Surrogate-model predictions

With estimated r2SCAN+rVV10, we obtain for hexagonal ScTe(10-11) deposited on tetragonal Ti5Se4(110) a work of separation of 0.9 J/m².